Estimates for ideal, clean interfaces

ML-estimated r²SCAN+rVV10 gives Pm-3m RuAl(110) on R-3m RbYS2(11-20) (remark: this method failed a lab check: work of separation) an ideal work of separation (W_sep) of 1.19 J/m^2.

ML-estimated r²SCAN+rVV10 gives a film of Al(111) on anti-CdI2-structured Ta2C(01−12) (remark: this method has passed no lab check, and failed one on pairs that react) a separation work of 3.44 J/m^2.

ML-estimated r²SCAN+rVV10 predicts that P-6m2 LiPd(0001) on Pnma Cr3C(010) has an ideal work of separation (W_sep) of 4.27 J/m^2.

ML-estimated r²SCAN+rVV10 predicts that PdCu3(100) (Pm-3m) on top of CuAu(101) (P4/mmm) has an ideal work of separation (W_sep) of 3.06 J/m^2.